Neural-network predictions for possibly hypothetical materials.

With ML-r²SCAN+rVV10, we obtain for Mo4WC5 (R-3m, rhombohedral) a volume per atom of 10.3 A^3/atom. Calculations on CrNi5 (P-62m, hexagonal) with ML-r2SCAN yield a volume per atom of 11.0 A^3/atom. With ML-HSE06, we obtain for Ba7Ag8Sb(TaO4)8 (P1, triclinic) a volume per atom of 14.5 A^3/atom. With ML-r²SCAN+rVV10, we obtain for Zr6GaSe5 (C2/m, monoclinic) a volume per atom of 20.8 A^3/atom.